Approximate values from a learned model for known or invented materials (not calculations):

[ML-r²SCAN+rVV10] K2Ag2TeS in Pmn21, at 300 K: 90% quantile of the κL-weighted phonon frequency distribution = 93 cm^-1
[ML-DFT-r2SCAN] Ba₆Br₂MnO₁₂Ru₂ in P3̄m1, at a temperature of 300 K: 90% quantile of the κL-weighted phonon frequency distribution = 253 cm^-1